Estimated by a model fitted to DFT

| crystal | theory | remark | result |
|---|---|---|---|
| Pm$\bar{3}$n V$_3$Sn(110)/P6/mmm YSi$_2$(10$\bar{1}$0) stack | surrogate r2SCAN+rVV10 | - | work of interfacial separation 4.97 J/m² |
| Pnnm OsSb2(110) on Pnma YScO3(100) | surrogate r2SCAN+rVV10 | - | work of interfacial separation 0.69 J/m² |
| Fm$\bar{3}$m Ag(100)/F$\bar{4}$3m TmNiSb(100) stack | surrogate r2SCAN+rVV10 | this method failed a lab check: work of separation | work of interfacial separation 1.97 J/m² |
| P$\bar{3}$m1 Cs$_2$PtC$_2$(10$\bar{1}$0)/Cm AlGa$_3$N$_4$(010) [wurtzite (11-20)] stack | surrogate r2SCAN+rVV10 | - | work of interfacial separation 0.52 J/m² |
| Rh(111)/TiO$_2$(100) (rutile type) interface | surrogate r2SCAN+rVV10 | this method failed a lab check: a work of adhesion's change between two substrates | work of separation (WoS) 1.14 J/m² |
| P42/mnm RuO2(100) on Fm-3m HfN(100) | surrogate r2SCAN+rVV10 | - | work of interfacial separation 3.42 J/m² |
| R32 Ni$_3$Se$_2$(10$\bar{1}$1)/Fm$\bar{3}$m TiN(100) stack | surrogate r2SCAN+rVV10 | - | work of interfacial separation 1.35 J/m² |
| Fm$\bar{3}$m CdO(100)/I$\bar{4}$2d AgAlSe$_2$(110) stack | surrogate r2SCAN+rVV10 | - | work of interfacial separation 1.02 J/m² |